# Predictions of a model fitted to DFT for real and hypothetical materials

1. non-crystalline Si–Nb–La–O–N (21.6 at.% Si, 10.2 at.% Nb, 6.1 at.% La, 31.1 at.% O and 31.1 at.% N): ML-r2SCAN+rVV10 (remark: a learned potential made the glass) density 4.28 g/cm³
2. a-FeWB (atomic ratio Fe:W:B = 77:15:8): ML-DFT (r2SCAN) (remark: a learned potential made the glass) density 9.90 g/cm³
3. non-crystalline In–Ta–Sn–O (18.9 at.% In, 9.1 at.% Ta, 7 at.% Sn and 65 at.% O): ML-r2SCAN+rVV10 (remark: a learned potential made the glass) density 7.23 g/cm³
4. amorphous Al53Si28Ba19 oxide: ML-r2SCAN+rVV10 (remark: a learned potential made the glass) density 3.35 g/cm³